Formula & Functional & Interface energy [J/m²] \\
\hline
Mg/ZnO(0001) contact & ML-r2SCAN & -6.92 \\
HfN/InAlP$_2$(001) contact & ML-r2SCAN & 1.00 \\
Nb$_3$Pt/ZnTe(001) contact & ML-r2SCAN & 1.05 \\
MgAg/AlGaN$_2$(0001) contact & ML-r2SCAN & 1.08 \\